Predictions of a model fitted to DFT for possibly hypothetical materials (not simulated directly)

* crystalline Hf3Fe/a-Al2O3, with 4.5 interfacial O atoms per nm²: ML-DFT-r2SCAN (remark: a learned potential made the glass) unrelaxed work of adhesion 3.12 J m-2
* crystalline Mo3HfN4/a-HfSiO4: ML-DFT-r2SCAN (remark: a learned potential made the glass) unrelaxed work of adhesion 1.41 J m-2
* Ru/a-SiO2: ML-DFT-r2SCAN (remark: a learned potential made the glass) unrelaxed work of adhesion 0.88 J m-2
* W3Rh on amorphous HfSiO4 with 7 O/nm² between them: ML-DFT-r2SCAN (remark: a learned potential made the glass) unrelaxed work of adhesion 1.19 J m-2
* BaPb/a-Al2O3: ML-DFT-r2SCAN (remark: a learned potential made the glass) unrelaxed work of adhesion 1.55 J m-2
* HfLa/a-ZrO2: ML-DFT-r2SCAN (remark: a learned potential made the glass) unrelaxed work of adhesion 3.64 J m-2
* AlZr/a-HfSiO4: ML-DFT-r2SCAN (remark: a learned potential made the glass) unrelaxed work of adhesion 1.76 J m-2
* crystalline NbTaN2 on amorphous HfO2: ML-DFT-r2SCAN (remark: a learned potential made the glass) unrelaxed work of adhesion 1.46 J m-2
* Al3Ti/a-Al2O3: ML-DFT-r2SCAN (remark: a learned potential made the glass) unrelaxed work of adhesion 1.53 J m-2
* Os/a-SiO2: ML-DFT-r2SCAN (remark: a learned potential made the glass) unrelaxed work of adhesion 0.82 J m-2
* crystalline NbVC2 on amorphous Al2O3: ML-DFT-r2SCAN (remark: a learned potential made the glass) unrelaxed work of adhesion 1.02 J m-2
* MoSb/a-Al2O3: ML-DFT-r2SCAN (remark: a learned potential made the glass) unrelaxed work of adhesion 0.25 J m-2